Properties predicted by machine learning for known or invented materials:

When a-ZrO₂–SnO₂ (87 mol% ZrO₂, 13 mol% SnO₂) is calculated with ML-r²SCAN+rVV10 (remark: a learned potential made the glass), the dens. is 5.7 g/cc.
We ran ML-r²SCAN+rVV10 on a-TeO₂–TiO₂ (67 mol% TeO₂, 33 mol% TiO₂) (remark: a learned potential made the glass) and found that its dens. is 5.1 g/cc.
When a-Si₀.₆₇Al₀.₂₄Y₀.₀₉O₀.₇₃N₀.₇₃ is calculated with ML-r²SCAN+rVV10 (remark: a learned potential made the glass), the dens. is 3.1 g/cc.
When a-Al₂O₃–SrO (61.3 mol% Al₂O₃, 38.7 mol% SrO) is calculated with ML-r²SCAN+rVV10 (remark: a learned potential made the glass), the dens. is 3.4 g/cc.
We ran ML-r2SCAN on a-Co₅₈B₄₂ (at.%) (remark: a learned potential made the glass) and found that its dens. is 7.6 g/cc.
When a-In₂O₃–GeO₂–ZnO (63.9 mol% In₂O₃, 19.7 mol% GeO₂, 16.4 mol% ZnO) is calculated with ML-r²SCAN+rVV10 (remark: a learned potential made the glass), the dens. is 6.5 g/cc.
We ran ML-r²SCAN+rVV10 on amorphous Si57Zr24Al19 oxide (remark: a learned potential made the glass) and found that its dens. is 3.1 g/cc.
We ran ML-r²SCAN+rVV10 on a-(ZrO₂)₀.₆₈₄(La₂O₃)₀.₁₆₄(B₂O₃)₀.₁₅₁ (remark: a learned potential made the glass) and found that its dens. is 5.2 g/cc.